Estimated by a model fitted to DFT

wurtzite BeO, nearest-neighbour pair of Nb on the Be sublattice and Ag on the Be sublattice by ML-HSE06 -> charge-conserving binding energy for Ag_Be(0) + Nb_Be(+2) → Ag_Be–Nb_Be(+2) 1.7 eV
bulk 2H-WSe2, nearest-neighbor pair of W replacing a Se atom and Ta at a W site by ML-predicted HSE06 -> pair binding energy (Ta_W(-1) + W_Se(0) → Ta_W–W_Se(-1)) -0.14 eV